Machine-learning estimates, not calculations

Compound	Theory	Remark	Separation work [J/m²]
Pnma GdAlO3(100) grown on Pbcn CaNb2O6(010)	ML-r²SCAN+rVV10	-	1.81
Im-3m W(110) grown on P6_3/mmc NiSb(10-10)	ML-r²SCAN+rVV10	-	2.87
F-43m GaSb(110) grown on I-42d CdSnAs2(101)	ML-r²SCAN+rVV10	-	0.71
Pm-3m TiIr3(110) grown on I4/mmm Bi2O2Se(101)	ML-r²SCAN+rVV10	this method failed a lab check: work of separation	2.44